## amorphous Ga20As1Te40Se39
an ML model of a learned potential results
dens.: 5.05 g/cm³